* B₃NO₆ (space group C2): ML-DFT (r2SCAN) (remark: without LO-TO splitting) highest-frequency Γ mode without LO–TO splitting 1907 cm^-1
* interface between largely disordered NiTa and a-Al₂O₃, interfacial oxygen 4.5 nm⁻²: ML-DFT (r2SCAN) (remark: a learned potential made the glass; this method failed a lab check) gate electrode EWF 4.27 eV
* HfSc₄Rh₂ (space group R3̄m), (0001) surface: an ML model of the study of adsorption in HSE06 (starting from r²SCAN's structures) hybrid-DFT (HSE06) adsorption energy for *H -0.96 eV
* Pnma yttrium fluoride (101) covered by C2/c Cu₆Sn₅(001): ML-r²SCAN+rVV10 with HSE06 band edges (remark: this method failed a lab check) ΦBn 3.53 eV